compound; space group; case; theory; remark; result
Hg0.375Cd0.625Te/Hg0.25Cd0.625Mg0.125Te on CdTe(001); -; -; ML-HSE06 + SOC; this method failed a lab check; CBO (Hg0.25Cd0.625Mg0.125Te − Hg0.375Cd0.625Te) 0.26 eV
amorphous Hf62Al28Zr10 oxide; -; -; ML-r2SCAN+rVV10; a learned potential made the glass; formation energy per atom (E_form) -3.60 eV/atom
HfO2–B2O3–K2O glass (84.4 mol% HfO2, 12.7 mol% B2O3, 2.9 mol% K2O); -; -; ML-r2SCAN+rVV10; a learned potential made the glass; Young's modulus (Y) 121 GPa
Hf(0001)/WSSe monolayer (Se side down) junction; -; -; ML-r2SCAN+rVV10 with HSE06 band edges; this method failed a lab check; φBn 0.75 eV
interface between Pt3Sn(111) and Ni2B(101); -; -; ML-r2SCAN+rVV10; this method failed a lab check; ideal work of separation (W_sep) 3.61 J/m²
triclinic RbCuCl6; No. 2; -; ML-HSE06; -; estimated VBM–CBM gap 1.79 eV
triclinic C6H4SrN2O5; No. 2; -; ML-r2SCAN+rVV10; -; hole effective mass mh* 10.9 mₑ
HfPtNi; Cmcm; (111) surface; ML-r²SCAN; -; surface energy per unit area 1.95 J/m²
Fm-3m NbC(100) on F-43m BP(110); -; -; ML-r2SCAN+rVV10; this method failed a lab check; separation work 1.42 J/m²
SiO2–SrO–B2O3 glass (73.3 mol% SiO2, 22 mol% SrO, 4.7 mol% B2O3); -; -; ML-r2SCAN with HSE06's shift; "a learned potential made the glass; this method failed a lab check"; estimated optical band gap Eg from the Tauc plot 6.62 eV
tetragonal ScZr2C3(001) surface; No. 125; -; ML-RPBE; -; RPBE ΔE_ads(*H) -1.02 eV
orthorhombic ZrBi3; No. 63; -; ML-r2SCAN+rVV10; -; formation enthalpy -0.24 eV/atom